formula & space group & system & method & workfunction [eV] \\
\hline
Cs4LaH2S2 & P-3m1 & (10-12) slab & ML-r²SCAN+rVV10 & 1.8 \\
intermetallic HfZr5 & P-62m & (10-10) slab & ML-r²SCAN & 3.6 \\